Machine-learning estimates, not calculations

* TiRu(111)/FeRh(110) interface: ML-estimated r2SCAN+rVV10 W_sep 4.06 J/m^2
* Cu(100)/AlGaN₂(010) [wurtzite (10-10)] interface: ML-estimated r2SCAN+rVV10 (remark: this method failed a lab check: work of separation) W_sep 2.1 J/m^2
* Fm-3m Co2MnAl(110) on Im-3m Mo(111): ML-estimated r2SCAN+rVV10 W_sep 4.34 J/m^2
* P(010)/Ar(111) interface: ML-estimated r2SCAN+rVV10 W_sep 0.15 J/m^2